Estimated by a model fitted to DFT

1. m-HfO2, Sc_Hf–N_i: ML-DFT-HSE06 binding energy Eb (Sc_Hf⁻¹ + N_i⁻¹ -> (Sc_Hf-N_i)⁻², positive if bound) -0.09 eV
2. wurtzite AlN (P63mc), Zn on Al's site next to Zr on Al's site: ML-predicted DFT-HSE06 (remark: shallow levels aren't counted) E(+1/0) - E_VBM 0.4 eV
3. diamond-cubic Ge (Fd-3m), interstitial F next to interstitial Li: ML-estimated DFT-HSE06 binding energy Eb (F_i⁻¹ + Li_i⁺¹ -> (F_i-Li_i)⁰, positive if bound) 0.55 eV
4. cadmium telluride (CdTe), diffusion of interstitial C, q = +4: ML-estimated DFT-r2SCAN migration barrier 1.25 eV
5. hexagonal La2O3 (#164), P_O–Zr_La: estimated DFT-HSE06 (remark: shallow levels aren't counted) E_CBM - E(+4/+2) 2.96 eV
6. gallium nitride (GaN), Si_N–Ta_Ga: ML-predicted DFT-HSE06 binding energy Eb (neutral defects, positive if bound) 2.5 eV
7. monoclinic ordered Hf0.5Zr0.5O2 (#7), Y_Zr–N_i, modeled as an ordered alloy: ML-DFT-HSE06 binding energy Eb (Y_Zr⁻¹ + N_i⁺³ -> (Y_Zr-N_i)⁺², positive if bound) 0.79 eV
8. magnesium oxide (MgO), Be_Mg–Li_i: ML-predicted DFT-HSE06 binding energy Eb (neutral defects, positive if bound) 1.43 eV
9. aluminum arsenide (AlAs), diffusion of interstitial Ta, q = +1: ML-DFT-r2SCAN migration barrier 1.77 eV
10. alpha-quartz SiO2 (#154), Sn_Si–Zn_Si: surrogate DFT-HSE06 binding energy Eb (Sn_Si⁰ + Zn_Si⁰ -> (Sn_Si-Zn_Si)⁰, positive if bound) 0.56 eV
11. monoclinic ZrO2 (#14), Be_Zr–Sn_Zr: ML-predicted DFT-HSE06 binding energy Eb (Be_Zr⁻² + Sn_Zr⁻² -> (Be_Zr-Sn_Zr)⁻⁴, positive if bound) -0.11 eV
12. zinc-blende GaAs (F-43m), B on Ga's site next to F on As's site: estimated DFT-HSE06 (remark: shallow levels aren't counted) E(0/-2) - E_VBM 1.31 eV
13. zinc-blende BAs, diffusion of interstitial N, q = 0: ML-DFT-r2SCAN migration barrier 1.53 eV
14. diamond (C), P_C–Cl_i: ML-predicted DFT-HSE06 binding energy Eb (P_C⁺¹ + Cl_i⁺¹ -> (P_C-Cl_i)⁺², positive if bound) -1.18 eV
15. 4H-SiC (P63mc), Sb on Si's site next to Si on C's site: surrogate DFT-HSE06 binding energy Eb (Sb_Si⁺¹ + Si_C⁰ -> (Sb_Si-Si_C)⁺¹, positive if bound) 0.16 eV
16. 2H-MoS2 (#194), Sn_Mo–Ta_Mo: ML-estimated DFT-HSE06 (remark: shallow levels aren't counted) E(-1/-2) - E_VBM 0.61 eV
17. hexagonal GeO2, Cd_Ge–La_Ge: estimated DFT-HSE06 (remark: shallow levels aren't counted) E(0/-1) - E_VBM 2.19 eV
18. 2H-WSe2, Cl_Se–Na_W: ML-estimated DFT-HSE06 (remark: shallow levels aren't counted) E(0/-1) - E_VBM 0.47 eV
19. Mo, diffusion of Mo-site Bi via Mo vacancies: ML-estimated DFT-r2SCAN migration barrier 1.76 eV
20. cubic Y2O3, Mg_Y–Mg_Y: ML-predicted DFT-HSE06 (remark: shallow levels aren't counted) E_CBM - E(+1/0) 4.82 eV
21. zinc oxide (ZnO), In_Zn–Zn_i: surrogate DFT-HSE06 binding energy Eb (In_Zn⁺¹ + Zn_i⁺² + 2 e⁻ -> (In_Zn-Zn_i)⁺¹, positive if bound) -0.5 eV
22. corundum Al2O3, diffusion of Al-site Sr via Al vacancies, q = -4: ML-DFT-r2SCAN migration barrier 2.69 eV
23. monoclinic Ga2O3, Mg_Ga–Ga_i: ML-DFT-HSE06 binding energy Eb (Mg_Ga⁻¹ + Ga_i⁺³ -> (Mg_Ga-Ga_i)⁺², positive if bound) 2 eV
24. c-In2O3, As_O–C_In: estimated DFT-HSE06 binding energy Eb (As_O⁻¹ + C_In⁺¹ -> (As_O-C_In)⁰, positive if bound) 2.43 eV
25. rutile SnO2, diffusion of interstitial Mo, q = +2: estimated DFT-HSE06 migration barrier 1.38 eV
26. Si (Fd-3m), Ni migration by the interstitial mechanism, diamond-cubic, charge +1: estimated DFT-r2SCAN migration barrier 0.19 eV
27. TaN (P-6m2), Mg migration by the vacancy mechanism, WC-type, on N's site, paired with a vacancy of N: estimated DFT-r2SCAN migration barrier 4.97 eV
28. zinc-blende BN, Co interstitial next to the vanadium interstitial: estimated DFT-HSE06 binding energy Eb (neutral defects, positive if bound) 2.17 eV
29. rutile TiO2, diffusion of interstitial Zr, q = +2: surrogate DFT-r2SCAN migration barrier 1.68 eV
30. HfSiO4 (I41/amd), In on Hf's site next to Ta on Si's site: ML-estimated DFT-HSE06 binding energy Eb (Fermi energy at the valence band edge, positive if bound) 0.04 eV
31. orthorhombic Si2N2O (#36), Cl_O–N_O: estimated DFT-HSE06 binding energy Eb (Fermi energy at the conduction band edge, positive if bound) -0.33 eV
32. 2H-WS2 (P63/mmc), Se on S's site next to Y on W's site: estimated DFT-HSE06 (remark: shallow levels aren't counted) E_CBM - E(0/-1) 1.26 eV